InNi₂(111) [Fd3̄m] covered by trigonal PtSe₂(0001), fit 2; ML-r²SCAN+rVV10 (remark: this method failed a lab check); work of separation (WoS) 1.47 J/m^2
Pb(111) coating on Ta₃N₅(110); ML-r²SCAN+rVV10 (remark: this method failed a lab check); interfacial cleavage energy 0.66 J/m^2